Wherever a method is named below, the value is a machine-learned estimate of what it would give, not a calculation or measurement. Some random noise has been added.

For an overlayer of NiAl(110) on rock salt-type TaN(110) with 0.43 ML of O at the buried interface (remark: this method has passed no lab check, and failed one on pairs that react), the estimated r2SCAN+rVV10 work of separation is 0.7 J/m2.
Estimated r2SCAN relaxed interfacial work of separation for the Sr(111)/N-ended ε-Fe2N-type Ta2N(-12-11) interface after the addition of 4.9 atoms of C per square nanometre (remark: not checked against measurements): 1.40 J/m2.
The estimated r2SCAN separation energy per unit area (after relaxation, impurity kept on the side that minimizes the energy) for the interface between Au(111) and MgWO4(010) (wolframite structure) containing O at a coverage of 0.65 ML (remark: not checked against measurements) is 0.1 J/m².
The value we adopt for the estimated r2SCAN interfacial work of separation (both surfaces relaxed, impurity retained by the one that binds it more strongly) of TiAl(101) on β-YF3-type YF3(010) with 9.0 F atoms per square nanometre between them (remark: not checked against measurements) is about 0.3 J/m2.
The work of separation after relaxation that estimated r2SCAN+rVV10 assigns to the Sb(0001)/ZnO(10-10) (wurtzite structure) boundary decorated with Cl at 1.67 monolayer coverage (remark: this method failed a lab check: a work of adhesion's change between two substrates) is 0.4 J/m².
Within the estimated r2SCAN+rVV10 approximation, the work of separation (relaxed separated slabs minus the joined interface, per unit area, with the impurity on its preferred side) for Rh(001) on X1 oxyorthosilicate-type La2SiO5(-101) with O at a coverage of 0.20 ML trapped beneath the film (remark: this method failed a lab check: a work of adhesion's change between two substrates) takes the value about 1.5 J/m².
The estimated r2SCAN+rVV10 number for the work of adhesion (energy per area to part the interface into relaxed surfaces, leaving the impurity where the energy is lower) of the interface between Ag(111) and rhombohedral perovskite-type LaAlO3(10-14) containing O at 4.9 atoms per nm² (remark: this method failed a lab check: a work of adhesion's change between two substrates) is 1.7 J/m².
The predicted relaxed work of separation for Ca-ended CaTiO3(010) (orthorhombic perovskite structure) covered first with 12.0 atoms/nm² of F and then with Ag(111) (remark: this method failed a lab check: a work of adhesion's change between two substrates), using estimated r2SCAN+rVV10, is about 2.4 J/m².
With exchange and correlation described by estimated r2SCAN+rVV10, the work of separation after relaxation for Mo(110) on ZrO2(210) (polar orthorhombic hafnia structure) with Cl at a dose of 7.8e14 cm^-2 between them (remark: this method failed a lab check: a work of adhesion's change between two substrates) is about 0.6 J/m2.
The relaxed work of separation obtained with estimated r2SCAN for an overlayer of Ir(111) on PtCoO2(01-12) (delafossite structure) with N at 11.6 atoms per nm² at the buried interface (remark: not checked against measurements) is about 0.6 J/m2.
